amorphous Si57Al32Y11 oxide by an ML model of a learned potential => density 2.69 g/cm^3
amorphous Sb78La22 oxide by an ML model of a learned potential => density 4.87 g/cm^3
a-Se0.74Sb0.19S0.07 by an ML model of a learned potential => density 4.59 g/cm^3
a-Si0.77Sr0.23Ox by an ML model of a learned potential => density 2.77 g/cm^3
a-Si0.79Al0.18Ti0.03Ox by an ML model of a learned potential => density 2.24 g/cm^3
amorphous Sb48Ge6Se21S25 by an ML model of a learned potential => density 4.89 g/cm^3
a-As0.5S0.34Si0.16 by an ML model of a learned potential => density 3.07 g/cm^3
a-Se0.68Te0.17Sb0.12Si0.03 by an ML model of a learned potential => density 4.73 g/cm^3
a-Se0.61Si0.26As0.13 by an ML model of a learned potential => density 3.28 g/cm^3
a-Te0.66Ge0.22Se0.12 by an ML model of a learned potential => density 5.16 g/cm^3
amorphous silicon yttrium oxynitride (Si0.71Y0.29O0.928N0.618) by an ML model of a learned potential => density 3.52 g/cm^3
a-Sn0.43Se0.31Sb0.15Te0.11 by an ML model of a learned potential => density 5.51 g/cm^3